Surrogate-model predictions

| Crystal | Method | Remark | Result |
|---|---|---|---|
| Ba$_4$As$_2$O (110)/SrBr$_2$ (110) junction | ML-r²SCAN+rVV10 | - | ideal work of separation (W$_{sep}$) 0.6 J/m² |
| film of Be (0001) on AlF$_3$ (11$\bar{2}$0) (rhombohedral trifluoride structure) | ML-r²SCAN+rVV10 | this method failed a lab check: a work of adhesion's change between two substrates | separation work 0.2 J/m² |
| WC (10$\bar{1}$0)/Ba$_3$Nb$_2$O$_8$ (01$\bar{1}$2) junction | ML-r²SCAN+rVV10 | this method failed a lab check: work of separation | ideal work of separation (W$_{sep}$) 0.8 J/m² |
| rhombohedral Al$_2$O$_3$ (0001)/KYS$_2$ (0001) junction | ML-r²SCAN+rVV10 | - | ideal work of separation (W$_{sep}$) 0.7 J/m² |
| LaCu$_2$ (0001)/NbB$_2$ (10$\bar{1}$1) junction | ML-r²SCAN+rVV10 | - | ideal work of separation (W$_{sep}$) 2.8 J/m² |
| Os(0001) on ZnF2(110) (rutile structure) | ML-r²SCAN+rVV10 | this method failed a lab check: a work of adhesion's change between two substrates | separation work 0.8 J/m² |
| FeCo (110)/Hf$_5$Ge$_3$ (10$\bar{1}$1) junction | ML-r²SCAN+rVV10 | - | ideal work of separation (W$_{sep}$) 3.9 J/m² |
| Fe (100)/IrSi (010) junction | ML-r²SCAN+rVV10 | - | ideal work of separation (W$_{sep}$) 3.8 J/m² |
| Pm-3n W(100) on Pnma SrNbO3(010) | ML-r²SCAN+rVV10 | - | ideal work of separation (W$_{sep}$) 3.1 J/m² |
| HoHg (111)/LaMg$_2$ (100) junction | ML-r²SCAN+rVV10 | - | ideal work of separation (W$_{sep}$) 2.1 J/m² |
| Ca$_2$SiO$_4$ (110)/InI (001) junction | ML-r²SCAN+rVV10 | - | ideal work of separation (W$_{sep}$) 0.8 J/m² |
| Ti$_3$Al (0001)/Ta$_3$AlC$_2$ (0001) junction | ML-r²SCAN+rVV10 | - | ideal work of separation (W$_{sep}$) 4.9 J/m² |
| Zr (0001)/Pd$_5$B$_2$ (100) junction | ML-r²SCAN+rVV10 | - | ideal work of separation (W$_{sep}$) 4.1 J/m² |
| PtTe (0001)/BaZnOS (110) junction | ML-r²SCAN+rVV10 | this method failed a lab check: work of separation | ideal work of separation (W$_{sep}$) 0.6 J/m² |
| I41md TaP(101) on C2/m Zn2V2O7(111) | ML-r²SCAN+rVV10 | this method failed a lab check: work of separation | ideal work of separation (W$_{sep}$) 1.8 J/m² |
| Cr$_5$B$_3$ (001)/cubic ZnS (100) junction | ML-r²SCAN+rVV10 | this method failed a lab check: work of separation | ideal work of separation (W$_{sep}$) 3.3 J/m² |
| Pnnm Pd2B(010) on I4/mcm Mo5Si3(100) | ML-r²SCAN+rVV10 | - | ideal work of separation (W$_{sep}$) 3.7 J/m² |
| LaGa$_2$ (0001)/InP (111)B junction | ML-r²SCAN+rVV10 | this method failed a lab check: work of separation | ideal work of separation (W$_{sep}$) 2.9 J/m² |
| Pm-3m YAg(111) on Pm-3m ErMg(100) | ML-r²SCAN+rVV10 | - | ideal work of separation (W$_{sep}$) 2.2 J/m² |
| I4/mcm CoSn2(100) on Fm-3m Co(111) | ML-r²SCAN+rVV10 | - | ideal work of separation (W$_{sep}$) 2.2 J/m² |
| NaBr (100)/SrO (100) junction | ML-r²SCAN+rVV10 | - | ideal work of separation (W$_{sep}$) 0.4 J/m² |
| Zn (0001)/ZnSe (111)A junction | ML-r²SCAN+rVV10 | this method failed a lab check: work of separation | ideal work of separation (W$_{sep}$) 0.6 J/m² |
| Bi$_2$O$_2$Te (103)/TlBiS$_2$ (10$\bar{1}$4) junction | ML-r²SCAN+rVV10 | - | ideal work of separation (W$_{sep}$) 0.7 J/m² |
| Re (10$\bar{1}$0)/KPrTe$_2$ (10$\bar{1}$4) junction | ML-r²SCAN+rVV10 | this method failed a lab check: work of separation | ideal work of separation (W$_{sep}$) 1.6 J/m² |